- Y4BiAl3 (Pm-3m): ML-r2SCAN+rVV10 shear modulus 33.2 GPa